Read every value below as a machine-learned estimate of what the stated method would give, not as a calculation or measurement. Some random noise has been added.

In ML-estimated r2SCAN, the segregation energy associated with the Mg-on-Si substitution where amorphous Al2Mg2O5 meets Si(001) (remark: an idealized interface; a learned potential made the glass) is -1.0 eV.
For a system consisting of one Au atom in place of a host Si atom immediately neighbouring Ca substituting for Si in silicon, the ML-estimated HSE06 pair binding energy (energy of the isolated neutral defects minus that of the neutral pair) is 1.7 eV.
Here the interface segregation energy (referenced to the dopant inside the semiconductor, negative if the best interface site attracts it) for the ZrC/Si(110) interface with Ti at an interstitial site (remark: an idealized interface) is given by ML-estimated r2SCAN as -1.97 eV.
Within the ML-estimated HSE06 approximation, the binding energy (separated minus paired, all defects neutral) for one Bi atom in place of a host S atom in the first coordination shell of an empty Zn lattice site in ZnS takes the value about 2.5 eV.
Evaluating the neutral-pair binding energy (positive when the pair is more stable than its separate neutral parts) for the Cd_Ge substitutional defect with substitutional As on the Ge site as its nearest neighbour in SiGe (F-43m) with ML-estimated HSE06 gives about 1.1 eV.
Entry for the Tl(0001)/B-ended W2B(001) (CuAl2 structure) interface with 3.2 atoms of Si per square nanometre (remark: not checked against measurements): ML-estimated r2SCAN relaxed work of adhesion = 1.1 J/m².
[ML-estimated r2SCAN] The interfacial work of separation (both surfaces relaxed, impurity retained by the one that binds it more strongly) for the V(110)/Ti5Si3(10-10) (Mn5Si3 structure) junction incorporating 2/3 ML of Si (remark: not checked against measurements) is 2.9 J/m2.
